Estimates, from a fitted model

For each compound: ML-estimated volume per atom [Å³]; ML-estimated Debye temperature [K]; ML-estimated heat of formation [eV/atom]; ML-estimated incompressibility [GPa]; ML-estimated room-temperature thermal conductivity [W/(cm K)]
YTlSe2: 28.5 194 -1.5 42 0.0119
Co8Ca3B6: 11.48 549 -0.34 160 0.150
CsHI0.99V0.01F7: 16.78 149 -1.9 11 0.0054
Ag3As: 17.70 195 0.03 90 0.209
Cr2NaB6: 8.92 858 -0.33 160 0.225
Fe3AgN: 11.71 368 0.03 160 0.107
MgCo2BaO5: 12.27 392 -2.1 120 0.0266
Zn2Mg3Na3Ge2N7: 12.60 530 -0.58 100 0.0455
BeBSiO5H: 8.92 768 -2.7 90 0.065
VMgCaO4F: 12.31 514 -3.1 90 0.0296
NiV3: 13.01 484 -0.16 200 0.121
LiSr4Ga3N6: 14.95 415 -0.8 100 0.0262
YP2H5O9: 10.61 419 -2.2 43 0.0162
CrSe2C2S2: 21.5 204 -0.03 18 0.0280
LaLiP2Se7: 25.4 196 -0.8 30 0.0086
Ga0.75In0.25: 21.0 193 -0.04 52 0.54
KTmZn4SbP3: 21.8 267 -0.62 52 0.0184
TaH8N2Cl7: 15.71 208 -0.9 12 0.0104
Ag2CdGe: 18.10 191 0.02 80 0.392
Ta0.9Mo0.1C: 10.95 597 -0.68 340 0.316
BiSe4H7N2: 15.57 184 -0.18 16 0.0120
Ce2Ba3Cu9As7: 20.2 248 -0.72 69 0.0326
Hf6H3Cl2: 16.09 282 -0.8 110 0.158
Al2PClO4: 15.00 442 -2.8 44 0.053